Estimates from a network trained on simulations for materials that may not exist (not calculations).

When amorphous Ni51Bi49 oxide is calculated with ML-r2SCAN (remark: a learned potential made the glass), the static dielectric constant is 20.5.
We ran ML-r2SCAN on amorphous Ge31As25Te28S16 (remark: a learned potential made the glass) and found that its static dielectric constant is 18.8.
We ran ML-r2SCAN on amorphous Ni58Ta42 oxide (remark: a learned potential made the glass) and found that its static dielectric constant is 15.9.
When amorphous Ga40Ir39Sn21 oxide is calculated with ML-r2SCAN (remark: a learned potential made the glass), the static dielectric constant is 13.2.
When amorphous In82Bi18 oxide is calculated with ML-r2SCAN (remark: a learned potential made the glass), the static dielectric constant is 18.6.
When amorphous 84HfO2·16SiO2 is calculated with ML-r2SCAN (remark: a learned potential made the glass), the static dielectric constant is 16.0.
We ran ML-r2SCAN on amorphous Pt50Zr34Ga16 oxynitride with 17% N (remark: a learned potential made the glass) and found that its static dielectric constant is 19.5.
When amorphous Ti32N27B20Zr21 at 2.865 g/cm³ is calculated with ML-r2SCAN (remark: a learned potential made the glass), the static dielectric constant is 16.9.
When amorphous 79.5HfO2-17.5Al2O3-3Nb2O5 (mol%) is calculated with ML-r2SCAN (remark: a learned potential made the glass), the static dielectric constant is 16.7.
We ran ML-r2SCAN on amorphous Zr46Hf31Ni23 oxide (remark: a learned potential made the glass) and found that its static dielectric constant is 20.8.
When amorphous Ge51Te20Se29 is calculated with ML-r2SCAN (remark: a learned potential made the glass), the static dielectric constant is 25.7.
When amorphous Ge50Ta25Nb14Zr11 oxide is calculated with ML-r2SCAN (remark: a learned potential made the glass), the static dielectric constant is 11.3.
When amorphous In58Sn36Zn6 oxide is calculated with ML-r2SCAN (remark: a learned potential made the glass), the static dielectric constant is 15.6.
When amorphous 86Nb2O5·14Al2O3 is calculated with ML-r2SCAN (remark: a learned potential made the glass), the static dielectric constant is 20.1.
We ran ML-r2SCAN on amorphous Sn55Ti31La14 oxide (remark: a learned potential made the glass) and found that its static dielectric constant is 18.6.
When amorphous B49H51 at 1.951 g/cm³ is calculated with ML-r2SCAN (remark: a learned potential made the glass), the static dielectric constant is 7.7.